# Properties predicted by machine learning for real and hypothetical materials

cubic Co2FeAl (110) on top of cubic MgSc2S4 (100) by ML-r2SCAN+rVV10 (remark: this method failed a lab check) -> separation work 1.43 J/m2
Gd3WO6(BO3) (P63, no. 173), (11-20)-oriented surface by ML-r2SCAN meta-GGA -> VBM depth below vacuum 5.56 eV